Estimates, from a fitted model

Columns: ML-estimated direct bandgap [eV]; ML-estimated bulk modulus [GPa]; ML-estimated formation enthalpy [eV atom⁻¹]
Mo₀.₉₉₉Tb₀.₀₀₁S₂ is 1.90, 54, -1.00
Ga₂CoS₄ is 1.75, 43.4, -0.85
CrGe₂RuCl₁₀ is 2.63, 14.0, -1.06
Ni₃AsSe₄ is 0.91, 75, -0.36
Sc₁.₉Fe₀.₁O₃ is 3.92, 184, -3.81
Nb₃N₅ is 1.56, 287, -0.96
Fe₁.₄As₀.₆S₃ is 1.33, 42.6, -0.44
LuVPtO₆ is 2.41, 163, -2.28
PtC2 is 1.89, 183, 0.34
K₃Nd₂Cl₉ is 6.23, 22.5, -2.52
K3Zr3Tl3PbS10 is 2.07, 34.2, -1.36
ScAgS₂ is 2.65, 69, -1.43
CeMgAgP₂ is 1.02, 67, -0.96
Bi2BrCl4GaTe2 is 1.92, 24.6, -0.83
monoclinic OsSi₃As₃ (Cm) is 1.42, 116, -0.30
MnSe3 is 1.18, 37.9, -0.48
CsSnSb is 0.42, 21.3, -0.42
TlCS3O6 is 4.53, 17.4, -1.08
BiAgO₂ is 2.57, 63, -0.85
GaBi2Se2BrCl4 is 2.23, 26.6, -0.90
cubic Ba₀.₉₃Sr₀.₀₇SnO₃ (Pm3̄m) is 3.61, 170, -2.58
Al2Bi3Se3F9 is 3.32, 50, -2.34
BiB₆ is 1.98, 145, 0.00
Cr₂MnTe₄ is 0.48, 41.7, -0.43
GeS₀.₈₉Se₀.₁₁ is 1.56, 36.5, -0.34
Ag₂MnTe₂ is 1.04, 41.3, -0.27
Ge0.2Sn0.8S is 1.37, 34.8, -0.49
Rh₂Se₃ is 0.42, 119, -0.46
Si₀.₉₇Mg₀.₀₃ is 1.65, 89, -0.03
GeS₀.₆Se₀.₄ is 1.41, 38.8, -0.33
Bi2H18C3Br9O3 (P63/mmc) is 3.21, 11.8, -0.56
Ag₃PO₃ is 2.62, 61, -1.19